Estimates for ideal, clean interfaces

At the ML-r2SCAN+rVV10 level, hexagonal Ho(0001)/monoclinic MoTe₂(001) shows a work per unit area to separate the interface into two free surfaces of 1.98 J m⁻². At the ML-r2SCAN+rVV10 level, In(101) deposited on PdCoO₂(011̄2) (remark: this method has passed no lab check, and failed one on pairs that react) shows a reversible work per unit area to separate the interface into two free surfaces of 1.53 J m⁻². At the ML-r2SCAN+rVV10 level, cubic Ge(100)/tetragonal SrHCl(001) shows a work per unit area to separate the interface into two free surfaces of 0.37 J m⁻². At the ML-r2SCAN+rVV10 level, Al3Sc(111) on NbC(001) (rock salt structure) (remark: this method has passed no lab check, and failed one on pairs that react) shows a reversible work per unit area to separate the interface into two free surfaces of 2.13 J m⁻². According to ML-r2SCAN+rVV10, W(110) deposited on Li₂SiO₃(100) (remark: this method failed a lab check: a work of adhesion's change between two substrates) has a reversible work per unit area to separate the interface into two free surfaces of 0.77 J m⁻². At the ML-r2SCAN+rVV10 level, cubic YSb(100)/tetragonal MoSi₂(001) shows a work per unit area to separate the interface into two free surfaces of 1.61 J m⁻². According to ML-r2SCAN+rVV10, trigonal HfSe₂(0001)/hexagonal Na₃P(0001) has a work per unit area to separate the interface into two free surfaces of 0.51 J m⁻². According to ML-r2SCAN+rVV10, orthorhombic AlGaN₂(010) [wurtzite (10-10)]/rhombohedral Ga₂O₃(101̄1) has a work per unit area to separate the interface into two free surfaces of 2.19 J m⁻². According to ML-r2SCAN+rVV10, monoclinic Pd₅B₂(100)/hexagonal ScB₂(0001) has a work per unit area to separate the interface into two free surfaces of 4.06 J m⁻². According to ML-r2SCAN+rVV10, tetragonal ZrSiSe(001)/monoclinic TaSb₂(101̄) has a work per unit area to separate the interface into two free surfaces of 0.46 J m⁻². According to ML-r2SCAN+rVV10, P-3m1 Ta2C(0001) on Pm-3m Pd3Sn(111) has a work per unit area to separate the interface into two free surfaces of 4.29 J m⁻². At the ML-r2SCAN+rVV10 level, B2 NdCd(100)/B2 NdHg(100) shows a work per unit area to separate the interface into two free surfaces of 3.19 J m⁻². At the ML-r2SCAN+rVV10 level, tetragonal Pd₄S(110)/anti-ThCr2Si2-type Gd₂BiO₂(101) shows a work per unit area to separate the interface into two free surfaces of 2.44 J m⁻². At the ML-r2SCAN+rVV10 level, rhombohedral PdCoO₂(011̄2)/zircon TbVO₄(100) (remark: this method failed a lab check: work of separation) shows a work per unit area to separate the interface into two free surfaces of 1.15 J m⁻². At the ML-r2SCAN+rVV10 level, P63/mmc Ti2GaC(0001) on I-42d CuAlS2(103) (remark: this method failed a lab check: work of separation) shows a work per unit area to separate the interface into two free surfaces of 3.08 J m⁻². According to ML-r2SCAN+rVV10, NiAl(110) deposited on NaF(110) (remark: this method failed a lab check: a work of adhesion's change between two substrates) has a reversible work per unit area to separate the interface into two free surfaces of 0.7 J m⁻². According to ML-r2SCAN+rVV10, hexagonal WC(112̄0)/tetragonal Nb₅Si₃(110) has a work per unit area to separate the interface into two free surfaces of 4.38 J m⁻². At the ML-r2SCAN+rVV10 level, pyrite-type PdSb₂(110)/cubic BAs(110) (remark: this method failed a lab check: work of separation) shows a work per unit area to separate the interface into two free surfaces of 1.54 J m⁻². According to ML-r2SCAN+rVV10, face-centered cubic Al(100)/tetragonal BaNb₇O₉(001) has a work per unit area to separate the interface into two free surfaces of 1.12 J m⁻². According to ML-r2SCAN+rVV10, Pm-3m ThRh3(111) on Cm ScAl3N4(010) [wurtzite (11-20)] (remark: this method failed a lab check: work of separation) has a work per unit area to separate the interface into two free surfaces of 2.24 J m⁻². At the ML-r2SCAN+rVV10 level, Chevrel-phase Mo₃Te₄(101̄1)/cubic pyrochlore Ca₂Nb₂O₇(110) (remark: this method failed a lab check: work of separation) shows a work per unit area to separate the interface into two free surfaces of 0.39 J m⁻². According to ML-r2SCAN+rVV10, hexagonal WN(101̄2)/cubic AgBr(100) (remark: this method failed a lab check: work of separation) has a work per unit area to separate the interface into two free surfaces of 1.82 J m⁻². At the ML-r2SCAN+rVV10 level, hexagonal PtSn(101̄0)/trigonal La₂O₃(0001) (remark: this method failed a lab check: work of separation) shows a work per unit area to separate the interface into two free surfaces of 0.69 J m⁻². At the ML-r2SCAN+rVV10 level, cubic ZrMo₂(100)/B2 HoHg(100) shows a work per unit area to separate the interface into two free surfaces of 3.67 J m⁻².